{"formula": "PdCd7P16", "sg": "P1, No. 1", "xc": "ML-r²SCAN", "energy of formation [eV/atom]": -0.15}